Surrogate-model predictions

crystal; symmetry; system; functional; remark; result
alpha-GaN; -; C on Ga's site next to Si on N's site; ML-predicted HSE06; -; Fermi-level-dependent binding energy at mid-gap 2.47 eV
diamond; -; Mg on C's site next to Sb on C's site; ML-HSE06; shallow levels aren't counted; transition level above valence band (0/-1) 3.69 eV
polar orthorhombic HfO2; -; nearest-neighbor pair of Mg in place of one Hf atom and Fe at a Hf site; ML-HSE06; -; fixed-charge binding energy for Fe_Hf(+1) + Mg_Hf(0) → Fe_Hf–Mg_Hf(+1) 0.64 eV
bixbyite Sc2O3; -; diffusing Br interstitials [-1]; ML-estimated r2SCAN; -; diffusion barrier 1.65 eV
zinc-blende ZnS; -; K at a Zn site paired with an extra, interstitial Na atom; ML-HSE06; -; pair binding energy at total charge 0 0.65 eV
GeO2; P42/mnm; carbon migration by the vacancy mechanism, rutile, on O's site, paired with a vacancy of O, charge -2; ML-r2SCAN; -; hopping barrier for long-range diffusion 3.61 eV
Si3N4; P63/m; +3 state of interstitial As, β-phase; ML-HSE06; -; migration barrier 0.3 eV
SiGe; F-43m; +4 state of the interstitial Nb atom, ordered zinc-blende; estimated r2SCAN; -; migration barrier 1.97 eV
rock-salt MgO; -; +2 state of Cu_i; ML-estimated HSE06; -; kinetic barrier to long-range diffusion 0.64 eV
bulk hexagonal BN; -; Nb on B's site next to interstitial Cl; estimated HSE06; shallow levels aren't counted; transition level for 0/-1 relative to the VBM 3.81 eV
SiC; P63mc; I interstitial [+3], 4H; ML-predicted r2SCAN; -; migration barrier 2.85 eV
CaF₂; Fm3̄m, cubic; vanadium hopping between interstitial positions, fluorite-type, charge state +5; surrogate DFT (r2SCAN); -; migration barrier 2.46 eV